Approximate values from a learned model for known or invented materials

crystal; theory; remark; mean bond length [Å]
amorphous Si47Zr24B16Al13 oxide; ML-r2SCAN+rVV10; a learned potential made the glass; 1.763
amorphous Sb55Hf45 oxynitride with 30% N; ML-r2SCAN+rVV10; a learned potential made the glass; 2.126
glassy ZnPOx (Zn:P = 66:34); ML-r2SCAN+rVV10; a learned potential made the glass; 1.857
amorphous Bi65Se35 oxide; ML-r2SCAN+rVV10; a learned potential made the glass; 2.195